Rough figures, taken from calculations and perturbed at random.

We consider the H$_{\mathrm{i}}$–N$_{\mathrm{O}}$ complex in IGZO (P2/m, modeled as an ordered alloy), for which the approximate hybrid DFT (HSE06) pair binding energy (neutral defects, energy cost of separating the pair) is about 2.64 eV.
Method: approximate hybrid DFT (HSE06); property: pair binding energy (neutral defects, energy cost of separating the pair); structure: the W$_{\mathrm{In}}$–F$_{\mathrm{O}}$ complex in IGZO (P2/m, modeled as an ordered alloy); value: about -0.03 eV.
Note on the C-doped Ru (10-12) GB (model 2, dopants at interstitial site 3 and the open substitutional site): mean segregation energy ΔE$_{seg}$ per point defect with approximate r2SCAN (Ansatz, on a learned potential's structure, coarse mesh) is about 0.59 eV.
The approximate DFT (r2SCAN) number for the energy at the top of the highest solute-atom jump of vacancy-assisted diffusion of substitutional ruthenium on titanium sites in titanium mononitride (remark: The lowest form has the vacancy as far from the guest as the definition allows, so they may repel, and be kept together only by the definition) is about 2.56 eV.
For Na migration by the interstitial mechanism in ZrO2 (P21/c, monoclinic, charge +1), we find the approximate hybrid DFT (HSE06) ΔE$_{m}$ for migration in the (-1 0 2) plane to be 2.64 eV.
If you need the valence band offset of In$_{0.125}$Al$_{0.5}$Ga$_{0.375}$As with respect to In$_{0.4375}$Al$_{0.5625}$As$_{0.0625}$P$_{0.9375}$ for In0.125Al0.5Ga0.375As/In0.4375Al0.5625As0.0625P0.9375 on GaAs0.9375P0.0625(001), approximate HSE06+SOC gives 0.5 eV.
If you need the segregation energy E$_{seg}$ from the bulk for sample 2 of the interface between amorphous Ti$_{0.33}$(Si,Ge)0.67 and the underlying Si$_{0.5}$Ge$_{0.5}$ with C-for-Ge substitution in the film (site 9, adjacent to 7 Ti and 1 Si), approximate r2SCAN (VASP, relaxed) gives about 0.35 eV.
